Output of a DFT surrogate for real and hypothetical materials (not calculations)

Task: estimate the ML-r2SCAN+U result for triclinic Mn3Fe2Sb(SnO4)6 in P1, no. 1.
Answer: Debye temperature 557 K

Task: estimate the ML-r2SCAN+U result for triclinic Li5Nb(PO4)6 in P1, no. 1.
Answer: Debye temperature 447 K